Surrogate-model predictions

Crystal & Symmetry & Case & Functional & Remark & Result \\
\hline
cubic Sc2O3 & - & strontium-lithium pair (Sr_{Sc}–Li_{Sc}) & estimated HSE06 hybrid DFT & shallow levels aren't counted & E_CBM - E(0/+) 5.16 eV \\
wurtzite GaN & P63mc & As on N's site next to K on Ga's site & surrogate HSE06 hybrid DFT & shallow levels aren't counted & E_CBM - E(-/0) 1.73 eV \\
zincblende SiC & - & rhenium-oxygen pair (Re_{Si}–O_{C}) & ML-predicted HSE06 hybrid DFT & shallow levels aren't counted & E_CBM - E(2+/3+) 1.75 eV \\
MgO & Fm-3m & As on O's site next to P on Mg's site & surrogate HSE06 hybrid DFT & shallow levels aren't counted & E_CBM - E(5+/6+) 6.25 eV \\
zincblende GaP & F-43m & vacancy-barium pair (V_{P}–Ba_{Ga}) & ML-estimated HSE06 hybrid DFT & shallow levels aren't counted & E_CBM - E(0/2+) 1.71 eV \\
monoclinic ZnGaInO4 & P2/m & tantalum-barium pair (Ta_{Zn}–Ba_{Zn}), an ordered alloy & surrogate HSE06 hybrid DFT & shallow levels aren't counted & E_CBM - E(+/2+) 0.25 eV \\
cubic GaAs & - & manganese-niobium pair (Mn_{i}–Nb_{Ga}) & estimated HSE06 hybrid DFT & shallow levels aren't counted & E_CBM - E(+/2+) 1.03 eV \\
α-quartz GeO2 & P3121 & interstitial F next to interstitial Ni & surrogate HSE06 hybrid DFT & shallow levels aren't counted & E_CBM - E(-/0) 1.81 eV \\
monoclinic ZrO2 & - & chromium-gallium pair (Cr_{i}–Ga_{Zr}) & surrogate HSE06 hybrid DFT & shallow levels aren't counted & E_CBM - E(2-/-) 0.39 eV \\
cubic Y2O3 & Ia-3 & Al on Y's site next to C on O's site & ML-estimated HSE06 hybrid DFT & shallow levels aren't counted & E_CBM - E(4+/6+) 3.61 eV \\
zircon-type ZrSiO4 & - & sodium-phosphorus pair (Na_{i}–P_{Si}) & ML-HSE06 hybrid DFT & shallow levels aren't counted & E_CBM - E(0/2+) 1.54 eV \\